Machine-learning estimates, not calculations

## α-calcium fluoride, P_Ca-P_Ca pair
ML-HSE06 results
remark: shallow levels aren't counted
Ec − ε(0/2−): 3 eV

## zinc-blende Si0.5Ge0.5, Na_i-Ge_i pair, ordered alloy
ML-predicted HSE06 results
remark: shallow levels aren't counted
Ec − ε(3+/+): 1 eV

## monoclinic hafnium oxide, O_i-Na_Hf pair
estimated HSE06 results
remark: shallow levels aren't counted
Ec − ε(+/0): 4.66 eV

## diamond (carbon), O_i-Cl_C pair
estimated HSE06 results
remark: shallow levels aren't counted
Ec − ε(0/−): 1.37 eV

## rhombohedral perovskite lanthanum aluminate, V_La-S_O pair
estimated HSE06 results
remark: shallow levels aren't counted
Ec − ε(+/−): 3.41 eV

## bixbyite yttrium oxide, P_Y-Ba_Y pair
ML-HSE06 results
remark: shallow levels aren't counted
Ec − ε(−/3−): 0.7 eV

## hexagonal lanthanum oxide [P-3m1], vanadium at an interstitial site neighboring a vacancy on the O sublattice
ML-estimated HSE06 results
remark: shallow levels aren't counted
Ec − ε(−/2−): 0.46 eV

## monoclinic zirconia, Y_Zr-Sn_Zr pair
ML-predicted HSE06 results
remark: shallow levels aren't counted
Ec − ε(+/0): 4.85 eV

## orthorhombic disilicon dinitride oxide [Cmc21], O_N-Ga_Si pair
ML-predicted HSE06 results
remark: shallow levels aren't counted
Ec − ε(0/2−): 1.21 eV

## germanium, Cu_i-V_Ge pair
estimated HSE06 results
remark: shallow levels aren't counted
Ec − ε(0/−): 0.59 eV

## silicon, Fe_i-Cu_i pair
surrogate HSE06 results
remark: shallow levels aren't counted
Ec − ε(2+/+): 0.85 eV

## aluminum nitride, La_Al-Cl_N pair
ML-estimated HSE06 results
remark: shallow levels aren't counted
Ec − ε(2+/+): 0.97 eV

## 4H-silicon carbide, S_C-Mg_Si pair
surrogate HSE06 results
remark: shallow levels aren't counted
Ec − ε(+/0): 2.8 eV

## monoclinic IGZO [P2/m], V_Ga-Se_O pair, ordered alloy
surrogate HSE06 results
remark: shallow levels aren't counted
Ec − ε(+/0): 1.09 eV

## zinc-blende GaAs [F-43m], Mn on Ga's site next to P on Ga's site
ML-predicted HSE06 results
remark: shallow levels aren't counted
Ec − ε(0/−): 0.13 eV